Surrogate-model predictions for known or invented materials (not simulated directly).

Q: What does ML-r2SCAN with hybrid band edges give for amorphous Nb₀.₇Al₀.₃O₂.₂ on Si (remark: a learned potential made the glass; this method failed a lab check)?
A: The conduction band lineup (Nb₀.₇Al₀.₃O₂.₂ measured from Si) is 0.33 eV.

Q: What does ML-r2SCAN+rVV10 give for amorphous Sb27As17S56 (remark: a learned potential made the glass)?
A: The ρ is 3.84 g/cm³.